Ca₅SnTe₆ (No. 12), at 300 K / ML-r2SCAN+rVV10 / median free path ℓ of the phonons that carry heat: 49 nm
GeAsS (No. 52), at 300 K / ML-r2SCAN+rVV10 / median free path ℓ of the phonons that carry heat: 72 nm
RbSnCS4 (P21/c), at 300 K / ML-r²SCAN / median free path ℓ of the phonons that carry heat: 7 nm
BaSr2Cr3O9 (P21/c), at 300 K / ML-r²SCAN / median free path ℓ of the phonons that carry heat: 14 nm
KAuCl₄ (No. 14), at 300 K / ML-r2SCAN+rVV10 / median free path ℓ of the phonons that carry heat: 7 nm
MnFeTi(SbO₄)₃ (No. 161), at 300 K / ML-r2SCAN+U / median free path ℓ of the phonons that carry heat: 69 nm
Li₄PtHfO₆ (No. 5), at 300 K / ML-r²SCAN / median free path ℓ of the phonons that carry heat: 16 nm
CsNaPdAuF₇ (No. 221), at 300 K / ML-r²SCAN / median free path ℓ of the phonons that carry heat: 2.7 nm
Ba2MgTi2O7 (C2/c), at 300 K / ML-r²SCAN / median free path ℓ of the phonons that carry heat: 24 nm
LaBiOS₂ (No. 29), at 300 K / ML-r²SCAN / median free path ℓ of the phonons that carry heat: 10 nm
AgYSe2 (P212121), at 300 K / ML-r²SCAN / median free path ℓ of the phonons that carry heat: 19 nm
MgCaTe2 (Cm), at 300 K / ML-r2SCAN+rVV10 / median free path ℓ of the phonons that carry heat: 36 nm